Approximate values from a learned model for known or invented materials

Calculations on a-La₀.₉₁Ti₀.₀₉O₁.₅₄₅ with ML-r2SCAN with HSE06's shift (remark: a learned potential made the glass; this method failed a lab check) yield an estimated E_Tauc of 4.7 eV.

Calculations on a-Si₀.₈₄W₀.₁₆O₂.₁₆ with ML-r2SCAN with HSE06's shift (remark: a learned potential made the glass; this method failed a lab check) yield an estimated E_Tauc of 4.9 eV.